Neural-network predictions for real and hypothetical materials (not simulated directly):

1. BaSr2Ca2Ge2N6 (C2/m), (001) surface, from the bulk band edges: ML-HSE06 VBM depth below vacuum 2.34 eV
2. Fr2ZnGe (Cmcm), (001) surface, from the bulk band edges: ML-HSE06 VBM depth below vacuum 1.92 eV
3. monoclinic Al1 As3 O9 (C2/c, #15), (001) surface plane, from the bulk band edges: ML-r2SCAN VBM depth below vacuum 8.56 eV
4. orthorhombic F6 Tc1 V1 (Ama2, #40), (131) surface plane, from the bulk band edges: ML-r2SCAN+U VBM depth below vacuum 6.29 eV
5. rhombohedral F3 Tl1 (R-3c, #167), (10-10) surface plane, from the bulk band edges: ML-r2SCAN VBM depth below vacuum 10.57 eV
6. tetragonal Nb2 Pt1 Ru1 Sn2 (I-42d, #122), (110) surface plane, from the bulk band edges: ML-HSE06 VBM depth below vacuum 4.79 eV
7. monoclinic C2 Mn1 O6 (P21/c, #14), (100) surface plane, from the bulk band edges: ML-r2SCAN+U VBM depth below vacuum 8.92 eV
8. orthorhombic La1 N1 O4 (Pmmn, #59), (010) surface plane, from the bulk band edges: ML-r2SCAN VBM depth below vacuum 7.30 eV